Formula	Symmetry	Functional	Result
Mg3O11W6	P-3m1	ML-DFT-r2SCAN	ε_∞ 6.5
manganese orthotellurate	R3	ML-r2SCAN+U and HSE06	ε_∞ 4.1
BCu2InTe4	I-4	ML-DFT-r2SCAN	ε_∞ 11
Ta2Ni2GaBi	I-42d	ML-DFT-HSE06	ε_∞ 21
Cs2MgS3	Pbcm	ML-r2SCAN+rVV10 and PBEsol	ε_∞ 3.8
Bi6GaO13V	Fmm2	ML-HSE06, on the structure from r2SCAN	optical dielectric constant ε_∞ calculated with HSE06 5.2
Cu2MoO7Se	P2_1	ML-DFT-HSE06	ε_∞ 3.8
Ca2RaS4Sr	P-4m2	ML-DFT-r2SCAN	r2SCAN high-frequency relative permittivity 4.4
Cl6STl2	Fm-3m	ML-DFT-HSE06	ε_∞ 4.3
Co2O4Sn	Cmmm	ML-DFT-r2SCAN	ε_∞ 4.7
CoScZrO5	P4mm	ML-DFT-HSE06	ε_∞ 4.8
AgGe3K2Se7Ta	Cmc2_1	ML-DFT-r2SCAN	r2SCAN high-frequency relative permittivity 6.8
AlGaSb2	I-42d	ML-HSEsol	ε_∞ 12
CaSrZr2O6	Cmmm	ML-DFT-HSE06	ε_∞ 4.0
Ge4MgO9	C2	ML-DFT-r2SCAN	ε_∞ 3.2
Ga2O5Zn2	I4/mmm	ML-DFT-HSE06	ε_∞ 3.8